- Rb₂La₂CeSe₆ (C2/m): ML-r2SCAN+rVV10 effective hole mass 2.3 m0
- Rh (110)/single-layer TiS₃ junction: ML-r2SCAN+rVV10 with HSE06 band edges (remark: this method failed a lab check) Schottky barrier height for electrons 0.2 eV
- RbGd2CuS4 (Cmcm), (130) surface, from the bulk band edges: ML-r2SCAN VBM depth below vacuum 4.3 eV
- Ni (111) in contact with BaWO₄ (101): ML-r2SCAN+rVV10 with HSE06 band edges Schottky barrier height for electrons 2.5 eV
- C16H14BaO8 (C2/c): ML-r2SCAN+rVV10 electron effective mass 7 m0
- Pr₂Zn₂Cd₃Se₂S₆ (I4/mcm): ML-r2SCAN (remark: without LO-TO splitting) highest optical phonon frequency at Γ 345 1/cm
- SiO₂ (001) [P4₁2₁2]/tetragonal CuInS₂ (110): ML-r2SCAN+rVV10 (remark: this method failed a lab check) separation work 1.4 J m⁻²
- Cs3Cu2O4 (Cmcm), (001) surface, from the bulk band edges: ML-r2SCAN VBM depth below vacuum 2.7 eV
- Sc₁₆H₁₆ClNO₂ (P-1): ML-r2SCAN+rVV10 formation energy per atom -1.1 eV per atom
- LiBa₄GaSb₄ (Cc), gallium-on-lithium antisite: ML-HSE06 (remark: further charges may be stable) donor level (0/+1) above E_v 0.7 eV
- Al₆ZnSn₂Au₁₂ (P2₁/c): ML-r2SCAN bulk resistivity at room temperature 23 μΩ cm
- SrHfO₃/AgNbO₃ heterojunction, (001) orientation, at the in-plane lattice constant of PbHf₀.₂₅Sn₀.₇₅O₃: an ML model of a dielectric-dependent hybrid + SOC (remark: this method failed a lab check) VBO (SrHfO₃ relative to AgNbO₃) -1.3 eV
- MnSe₂O₅ (C2/c): ML-r2SCAN predicted band gap 2.3 eV
- PtIn₂/AlN (0001) Schottky junction: ML-r2SCAN with HSE06 band edges (remark: this method failed a lab check) Schottky barrier height for electrons 2.7 eV
- ZnInAlF₆ (P312): ML-r2SCAN effective hole mass 1.7 m0
- I41/amd Sn(110) on R-3m Bi2GeTe4(0001): ML-r2SCAN+rVV10 with HSE06 band edges (remark: this method failed a lab check) Schottky barrier height for electrons -0.3 eV